Estimated by a model fitted to DFT

film of I4/mmm In(110) on P-3m1 MgO2H2(0001) by estimated r²SCAN+rVV10 (remark: this method failed a lab check: work of separation) -> work of separation 0.3 J/m²
film of Immm CsS(010) on Fm-3m Be2C(111) by estimated r²SCAN+rVV10 -> work of separation 0.4 J/m²
film of P6422 TaSi2(10-10) on P63/mmc Tm(0001) by estimated r²SCAN+rVV10 -> work of separation 3.6 J/m²
film of I4/mmm PbF4(001) on F-43m CdSe(110) by estimated r²SCAN+rVV10 -> work of separation 0.7 J/m²
P63/mmc Cd(0001) on I4/mcm Ta2Ni(101) by estimated r²SCAN+rVV10 -> work of separation 2.7 J/m²
Nb(110) on YB6(111) (calcium hexaboride type) by estimated r²SCAN+rVV10 (remark: this method has passed no lab check, and failed one on pairs that react) -> work of separation 3.8 J/m²
film of P42/mnm MoO2(001) on Pm-3m YbIn(100) by estimated r²SCAN+rVV10 -> work of separation 2.4 J/m²
film of I41/amd Sn(100) on Pnna BiNbO4(010) by estimated r²SCAN+rVV10 (remark: this method failed a lab check: work of separation) -> work of separation 0.3 J/m²
P63/mmc MnAs(10-10) on P6/mmm YGa2(10-11) by estimated r²SCAN+rVV10 -> work of separation 1.6 J/m²
film of Fm-3m LaH2(110) on Fm-3m KCl(100) by estimated r²SCAN+rVV10 (remark: this method failed a lab check: work of separation) -> work of separation 0.3 J/m²
Im-3m Li(110) on Pm-3m NdB6(111) by estimated r²SCAN+rVV10 -> work of separation 1.5 J/m²
F-43m CuI(100) on I4/mmm Ba2ZrO4(001) by estimated r²SCAN+rVV10 -> work of separation 0.8 J/m²